# Estimates from a network trained on simulations

InLaBa3S6 (R-3c, No. 167) / ML-r2SCAN+rVV10 / electron effective mass 0.6 m_e